Estimates, from a fitted model

Columns: ML-estimated band gap [eV]; ML-estimated highest zone-centre phonon frequency [cm-1]
BaSn₃Li₂S₈ is 2.07, 400
Sb₀.₅Bi₀.₅SeI is 1.42, 207
SnSbIr is 0.47, 206
SnBeP₂ is 1.63, 592
Zn0.4Mg0.6S is 4.35, 384
NiMg(ZrN2)2 is 1.58, 717
Rb₂CdO₁.₈S₀.₂ is 2.68, 499
TiCu₄O₄ is 1.80, 717